Estimated by a model fitted to DFT

Sodium substituting for hafnium paired with carbon substituting for oxygen in HfO₂ (hafnium(IV) oxide) (Pca2₁, no. 29) was studied in estimated DFT-HSE06 (remark: shallow levels aren't counted), where its (0/+1) donor level above the valence band equals 3.64 eV.